Estimated by a model fitted to DFT

crystal, theory, W_sep [J m⁻²]
hexagonal La(0001)/MoC(11-20), ML-estimated r2SCAN+rVV10, 3.25